* trigonal Te(10-10) on tetragonal SnO2(110): ML-r2SCAN+rVV10 with HSE06 band edges valence band offset (Te relative to SnO2) 3.24 eV
* amorphous Si23Te77: ML-hybrid DFT (HSE06) (remark: a learned potential made the glass) estimated electronic band gap ignoring tail states 1.60 eV
* IrSnFeVZr2 (P2/m): ML-DFT (r2SCAN) E_f -0.49 eV atom⁻¹
* Rh2MnS4 (Fd-3m): ML-DFT (r2SCAN) electronic contribution to the dielectric constant from r2SCAN 11.8
* Y2AsH3 (Pn-3m): ML-DFT (r2SCAN) estimated bandgap 0.03 eV
* Ca3NbN3 (Cmcm), N migration by the vacancy mechanism, charge: -3, path: the easiest: ML-r2SCAN on a learned potential's paths diffusion barrier 1.93 eV
* aluminum magnesium lanthanum oxide glass (Mg/(Al+Mg+La) = 0.17, La/(Al+Mg+La) = 0.14): ML-DFT (r2SCAN) (remark: a learned potential made the glass) energy of formation (E_form) -3.18 eV atom⁻¹
* Sn2O3 (tin sesquioxide) (R-3), Se_i: an ML model of the study of a defect (r2SCAN+rVV10, against HSE06's band edges) (remark: further charges may be stable) defect formation energy at mid-gap under the most favorable growth conditions 2.18 eV
* amorphous Sr62Al38: ML-DFT (r2SCAN) (remark: a learned potential made the glass) density 2.99 g/cm^3
* Mg3Sb2 (magnesium antimonide) (I41/a), Ge_Sb: ML-DD-RSH-CAM (remark: further charges may be stable) (0/-) defect level above the top of the valence band 0.23 eV
* Ti8CN3 (P4nc): ML-r2SCAN, quasi-harmonic to first order r²SCAN orientation-averaged coefficient of linear thermal expansion at 300 K 5.6 ppm/K
* LaAu6Ga4 (P-6m2), (0001) surface: ML-DFT (r2SCAN) surface formation energy 0.95 J m-2
* AlMgAsO5 (C2/c), neutral V_Mg, Mg-rich growth conditions: ML-DFT (r2SCAN) E_form 9.68 eV
* aluminum barium oxide glass (Al0.92Ba0.08O1.46): ML-r2SCAN+rVV10 (remark: a learned potential made the glass) density 3.38 g/cm^3
* tetragonal ZrO2(001) on cubic BaSnO3(100), coincidence cell 3: ML-r2SCAN+rVV10 with HSE06 band edges valence band offset (ZrO2 relative to BaSnO3) -0.82 eV
* InAlSiGeSe3S3 (P1), Mn_In: ML-DD-RSH-CAM (remark: further charges may be stable) (0/-) defect level above the top of the valence band 0.79 eV
* Ir (iridium) (Fm-3m), dilute-limit In incorporation: ML-DFT (r2SCAN) solution energy relative to the elemental solute 0.51 eV
* GaMgAgTe3 (C2221): ML-DFT (r2SCAN) E_f -0.56 eV atom⁻¹
* (100) YAsO3 surface (P21/m), from the bulk band edges: ML-DFT (r2SCAN) VBM depth below vacuum 5.78 eV
* Co2ScLi8S4Cl7 (I4mm): ML-DFT (r2SCAN) K0 42.5 GPa
* InAl6BeLiSb8 (I-4): ML-DFT (r2SCAN) shear modulus 29.4 GPa
* Pt2IrIn (P63/mmc): ML-r2SCAN+rVV10 estimated bandgap 0.00 eV
* PbSnO3/LaScO3 heterojunction, coherently strained to (001)-oriented GdScO3: an ML model of a dielectric-dependent hybrid + SOC (remark: this method failed a lab check) valence band offset (PbSnO3 relative to LaScO3) 0.51 eV
* amorphous SiO2/HfO2 with an oxide layer of 50% Dy and 50% Zr, at 10.9×10¹⁴ cations/cm²: ML-DFT (r2SCAN) (remark: a learned potential made the glass; this method failed a lab check; the HfO2 is largely crystalline) shift in threshold voltage -0.233 V
* amorphous Hf65Li35 oxide: ML-r2SCAN+rVV10 (remark: a learned potential made the glass) Young's modulus of elasticity 128 GPa
* Sc3Hf2WPd6 (P-3m1): ML-DFT (r2SCAN) bulk resistivity at room temperature 48 uOhm cm
* Y0.5La0.5InO3/AgNbO3 heterojunction, coherently strained to (001)-oriented SrZr0.5Sn0.5O3: an ML model of a dielectric-dependent hybrid + SOC (remark: this method failed a lab check) conduction band offset (AgNbO3 relative to La0.5Y0.5InO3) -1.82 eV
* (100) Mo2In surface (Fd-3m): ML-RPBE ΔE_O (RPBE) -0.95 eV
* two-layer HfNI: ML-r2SCAN+rVV10 (remark: this method failed a lab check) work of adhesion 0.277 J m-2
* Sr2MgTaBi2F16 (P21/c): ML-DFT (r2SCAN) effective mass of electrons 6.9 m_e
* Sr2AlSi3 (Imm2), neutral Al vacancy, Al-rich: ML-DFT (r2SCAN) E_form 0.72 eV
* Mg8Cu2Te3Rh6 (Cm): ML-r2SCAN, quasi-harmonic to first order r²SCAN orientation-averaged coefficient of linear thermal expansion at 300 K 14.0 ppm/K